Estimated by a model fitted to DFT

compound; method; remark; result
Fm-3m HfC(100) on R-3m KPrO2(10-14); ML-r²SCAN+rVV10; this method failed a lab check: work of separation; ideal work of separation (W_sep) 0.72 J/m²
P-3m1 MgI2(0001) on P63/mmc CaIn2P2(0001); ML-r²SCAN+rVV10; -; ideal work of separation (W_sep) 0.4 J/m²
PtS (112) [P4₂/mmc]/TcP₃ (100) [Pnma] interface; ML-r²SCAN+rVV10; -; ideal work of separation (W_sep) 1.99 J/m²
Bi₄Se₃ (0001) [R3̄m]/V₆Si₅ (110) [Ibam] interface; ML-r²SCAN+rVV10; -; ideal work of separation (W_sep) 1.91 J/m²
PtCoO₂ (011̄2) [R3̄m]/AuI (001) [P4₂/ncm] interface; ML-r²SCAN+rVV10; this method failed a lab check: work of separation; ideal work of separation (W_sep) 0.45 J/m²
film of Pb (111) on La₂O₃ (0001) (A-type sesquioxide structure); ML-r²SCAN+rVV10; this method failed a lab check: a work of adhesion's change between two substrates; separation work 0.42 J/m²
ZrIr₃ (100) [Pm3̄m]/Ir₂Si (010) [Pnma] interface; ML-r²SCAN+rVV10; -; ideal work of separation (W_sep) 4.87 J/m²
film of Zr (0001) on Nb₂C (0001) (anti-CdI2 structure); ML-r²SCAN+rVV10; this method has passed no lab check, and failed one on pairs that react; separation work 4.47 J/m²